Estimated by a model fitted to DFT

germanium, Pd on the Ge site next to an extra, interstitial C atom by surrogate HSE06 -> neutral binding energy 1.35 eV
bixbyite Y2O3, Cu interstitial in charge state +2 by ML-HSE06 -> migration barrier 0.93 eV
diamond cubic Si (Fd-3m), Au on the Si sublattice and the Pd-on-Si substitution side by side by estimated HSE06 (remark: shallow levels aren't counted) -> thermodynamic charge transition level (+1/0) from the valence band 0.33 eV
diamond, nearest-neighbour pair of one Fe atom in an interstitial position and a single N atom replacing C by ML-estimated HSE06 -> binding energy (positive if they attract) (N_C(+1) + Fe_i(+1) → N_C–Fe_i(+2)) -0.47 eV
HfZrO4 (Pc), Be_Zr-Be_i complex, an ordered alloy by ML-HSE06 (remark: shallow levels aren't counted) -> E(+2/0) − E_VBM 0.9 eV
ZnS (F-43m), I migration by the vacancy mechanism, zinc-blende, on S's site, paired with a vacancy of S, charge +1 by ML-predicted HSE06 -> kinetic barrier to long-range diffusion 2.8 eV
alpha-Al2O3, nearest-neighbor pair of substitutional tin on the aluminum sublattice and carbon replacing an oxygen atom by surrogate HSE06 -> equilibrium binding energy at the conduction band's bottom 0.07 eV
monoclinic ZrO2 (P21/c), W occupying one Zr site with one Mg atom in place of a host Zr atom as its nearest neighbour by ML-estimated HSE06 -> fixed-charge binding energy (q = 0) 1.09 eV
wurtzite AlN (P63mc), Ca_Al-Cl_N complex by ML-predicted HSE06 -> pair binding energy for a Fermi level at the valence band's top 0.18 eV
hexagonal La2O3, Cd on La's site next to interstitial H by estimated HSE06 (remark: shallow levels aren't counted) -> thermodynamic 0/-2 level above the valence band 3.57 eV
ZnO (P63mc), interstitial Co, q = +1, wurtzite by estimated HSE06 -> migration energy 0.75 eV
wurtzite GaN, nearest-neighbour pair of C on the Ga sublattice and interstitial Ga by ML-predicted HSE06 -> binding energy of the +4 complex 1.16 eV
zircon-type ZrSiO4, nearest-neighbour pair of Al on the Si sublattice and one Sc atom in place of a host Zr atom by ML-HSE06 -> energy gain upon Al_Si(0) + Sc_Zr(-1) → Al_Si–Sc_Zr(-1) 0.23 eV
ZrN (Fm-3m), Sr_N bound to a nearest-neighbour N vacancy, rock-salt by ML-r2SCAN -> rate-limiting migration barrier 3.76 eV
zinc-blende InP, nearest-neighbor pair of F in place of one P atom and a F_P substitution by ML-predicted HSE06 (remark: shallow levels aren't counted) -> energy of the +4/+2 transition above the valence band top 0.13 eV
YOF (R-3m), Ta in interstitial configuration, q = +5, rhombohedral by surrogate r2SCAN -> diffusion barrier 2.41 eV